{"compound": "amorphous Si0.56Al0.37Sc0.07O1.12N0.44", "method": "ML-r2SCAN meta-GGA", "remark": "a learned potential made the glass", "formation energy per atom (ΔEf) [eV atom⁻¹]": -2.45}
{"compound": "weberite-type Gd3NbO7", "space_group": "C222_1, orthorhombic", "system": "gadolinium vacancy (Va_Gd) diffusion, ion charge: 3, path: the easiest", "method": "ML-r2SCAN on a learned potential's paths", "migration energy ΔEm [eV]": 2.35}
{"compound": "BaSrSF2", "space_group": "Amm2, orthorhombic", "system": "point defect Sr_F", "method": "ML-HSE06 hybrid DFT", "remark": "further charges may be stable", "transition level ε(0/-) measured from the VBM [eV]": 3.48}
{"compound": "Cs2K4Zn2O5", "space_group": "P42/mnm", "system": "(001) surface", "method": "an ML model of the study of adsorption in HSE06 (starting from r2SCAN's structures)", "adsorption energy E_ads of F at the HSE06 level [eV]": -0.24}
{"compound": "a-Al2Ti2Te7 in contact with 4H-SiC", "method": "ML-r2SCAN with hybrid band edges", "remark": "a learned potential made the glass; this method failed a lab check", "electron injection barrier [eV]": 0.42}
{"compound": "cadmium(0001) deposited on MnP-type nickel germanide (210)", "method": "ML-r2SCAN+rVV10", "remark": "this method failed a lab check", "work of separation (WoS) [J/m2]": 1.46}
{"compound": "cubic hafnium tungstate", "system": "point defect Va_O[0], O-rich", "method": "ML-HSE06 hybrid DFT", "ΔEf [eV]": 4.95}
{"compound": "AgMg2AlTe4", "space_group": "I-42m, tetragonal", "system": "substitutional vanadium impurity at the magnesium site", "method": "ML-r2SCAN+rVV10 with HSE06 band edges", "remark": "further charges may be stable", "transition level ε(0/-) measured from the VBM [eV]": 2.58}
{"compound": "Ta6V3Si2C4", "space_group": "C2/m, monoclinic", "method": "ML-r2SCAN meta-GGA", "enthalpy of formation [eV atom⁻¹]": -0.64}
{"compound": "In0.6875Ga0.3125P/AlP on InP(001)", "method": "ML-HSE06+SOC", "remark": "this method failed a lab check", "valence-band offset (In0.6875Ga0.3125P minus AlP) [eV]": 0.26}
{"compound": "a-HfO2/Cr3Ru interface, with 2 O/nm² at the interface", "method": "ML-r2SCAN meta-GGA", "remark": "a learned potential made the glass; this method failed a lab check", "effective workfunction Φ_eff [eV]": 4.20}
{"compound": "EuCdPCl", "space_group": "Pna2_1, orthorhombic", "method": "ML-r2SCAN+rVV10", "predicted band gap [eV]": 0.20}
{"compound": "Al3GaSn2Se3S5", "space_group": "C2, monoclinic", "method": "ML-HSE06 hybrid DFT", "predicted band gap [eV]": 2.57}
{"compound": "CaPb2O2Br2", "space_group": "C2/m", "method": "ML-r2SCAN+rVV10", "mh* [m_e]": 1.80}
{"compound": "SrCaNi(PO4)2", "space_group": "P-1", "method": "ML-r2SCAN+U", "mh* [m_e]": 14.9}
{"compound": "Er3Si5 on O-terminated diamond(111)", "method": "ML-r2SCAN meta-GGA", "interface energy per unit area [J/m2]": -6.01}
{"compound": "monolayer MoS2 on Ni(100)", "method": "ML-r2SCAN+rVV10", "Wad (unrelaxed) [J/m2]": 1.78}
{"compound": "AgInAsO5", "space_group": "C2/m, monoclinic", "system": "point defect As_i", "method": "ML-HSE06 hybrid DFT", "remark": "further charges may be stable", "transition level ε(+/0) measured from the VBM [eV]": 1.87}
{"compound": "Ca3ZrRu3", "space_group": "R-3, rhombohedral", "method": "ML-r2SCAN meta-GGA", "predicted band gap [eV]": 0.00}
{"compound": "CsS2IO8", "space_group": "C2/m, monoclinic", "method": "ML-r2SCAN meta-GGA", "enthalpy of formation [eV atom⁻¹]": -1.29}
{"compound": "FrCo(SeO4)2", "space_group": "P-1, triclinic", "method": "ML-r2SCAN+U", "mh* [m_e]": 7.1}
{"compound": "Sr0.5Pb0.5Zr0.75Ti0.25O3/lanthanum lutetium oxide heterojunction, pseudomorphic on Ba0.5Sr0.5ZrO3(001)", "method": "an ML model of a dielectric-dependent hybrid+SOC", "remark": "this method failed a lab check", "valence-band offset (Sr0.5Pb0.5Zr0.75Ti0.25O3 minus LaLuO3) [eV]": 0.39}
{"compound": "amorphous HfO2-La2O3 (molar ratio 71.8:28.2)", "method": "ML-r2SCAN+rVV10", "remark": "a learned potential made the glass", "mass density [g/cc]": 7.90}
{"compound": "molybdenum disilicide (110)/monolayer indium monoselenide junction", "method": "ML-r2SCAN+rVV10 with HSE06 band edges", "remark": "this method failed a lab check", "electron barrier height [eV]": 0.24}